# Learned estimates of DFT results for known or invented materials

Within ML-r2SCAN with HSE06's shift, SiO₂-ZrO₂-B₂O₃ glass (20.1 mol% ZrO₂ and 5.8 mol% B₂O₃, balance SiO₂) (remark: a learned potential made the glass; this method failed a lab check) is found to have a predicted Tauc optical gap of 6.04 eV.